Compound & Symmetry & Functional & ρλ product along the best axis [×10⁻¹⁶ Ω m²] \\
\hline
Ca3Cu3Zn & C2/m & ML-r²SCAN & 14.6 \\
In3Ga4 & I4/mmm & ML-r²SCAN & 7.1 \\
Ca4LaZr3Sn2 & P-1 & ML-r²SCAN & 33.4 \\
BiYSb$_2$ & P4/mmm & ML-r2SCAN+rVV10 & 10.5 \\
Fe$_{17}$Th$_2$C & C2/m & ML-r²SCAN & 20.1 \\
Zr$_8$C$_3$Ge$_2$ & Amm2 & ML-r²SCAN & 14.8 \\
Zr$_5$B$_2$P & I4/mcm & ML-r²SCAN & 17.5 \\
Mn$_4$PdTi$_5$ & P4/mmm & ML-r²SCAN & 11.8 \\
Zr$_4$Cr$_2$C$_3$As$_3$ & P3m1 & ML-r²SCAN & 26.1 \\
ZnPd$_2$Ca & R$\bar{3}$m & ML-r²SCAN & 10.6 \\
Nb$_2$Ta$_3$Hf$_2$ & C2/m & ML-r²SCAN & 6.05 \\
Ga$_5$Se & Cmmm & ML-r²SCAN & 9.8 \\
Fe2Mn & Amm2 & ML-r²SCAN & 10.2 \\
Au$_4$Cu$_3$Ir & C2/m & ML-r²SCAN & 10.6 \\
NbSc$_7$ & Pmm2 & ML-r²SCAN & 19.1 \\
FeMgBa$_3$ & C2/m & ML-r²SCAN & 41.3 \\